Within ML-r2SCAN meta-GGA, a-Fe0.66Ge0.09B0.25 (remark: a learned potential made the glass) is found to have a density of 7.31 g/cm³.